Ca2 O6 Pb1 Sn1 [R3] was studied in ML-hybrid DFT (HSE06), where its predicted band gap Eg equals 3.00 eV.